Zr7ReO16 [P1] by ML-r2SCAN meta-GGA -> clamped-ion permittivity ε∞ computed with the r2SCAN functional 5.33
NbInAgBiP2O11 [P312] by ML-HSE06 hybrid DFT -> high-frequency dielectric constant 3.66
Sr2CuTaO6 [C2/m] by ML-HSE06 hybrid DFT -> high-frequency dielectric constant 5.74
Cs4Si2Ge2SeS8 [Cm] by ML-HSE06 hybrid DFT -> high-frequency dielectric constant 3.61